Estimates, from a fitted model

Columns: ML-estimated direct gap [electron-volts]; ML-estimated fusion temperature [kelvin]; ML-estimated Young's modulus [GPa]
Ca1 Eu3 O12 Ti4 = 2.0 2097 253
Ba1 Cu3 S12 Zr4 = 1.0 1464 78